{"formula": "Fe₂Co₂PdS₆", "sg": "C2/c", "xc": "ML-r²SCAN+rVV10", "density [g/cm³]": 4.9}
{"formula": "bromine nitrate", "sg": "P2₁2₁2₁", "xc": "ML-r²SCAN+rVV10", "widest phonon gap [cm-1]": 353}